Estimates, from a fitted model

# ML-estimated unit-cell parameter c [Å]; ML-estimated modulus of elasticity [GPa]
R-3m Li2NaAlF6: 15.96 84
R-3m Eu2AsI: 15.92 48.7
I4mm CaCoSi3: 9.70 137
R-3m HgBi2Te4: 39.11 43.6
R-3 Ag2WCl6: 15.11 21.1
P4mm Fe0.2Pb0.8Zr0.14Ti0.56Pd0.3O3: 6.73 98
P4/nmm BiBr0.01Cl0.99O: 7.39 72
P63mc ErTeGe: 11.25 90
P41 K3YCNO7: 10.29 43.0
P-62m LiScGe: 4.068 132
P4/mbm Ge2ZnY2: 4.313 143
R-3m K6Rb2MnNa24Mo6O36: 10.86 56
I4/mmm Pr2Mn2S2O3: 16.93 121
R-3 Cs8ZrO6: 12.78 26.4
P4/nbm KSmTe4: 9.05 39.6
P63/mmc Ir0.18Ru0.82: 5.40 489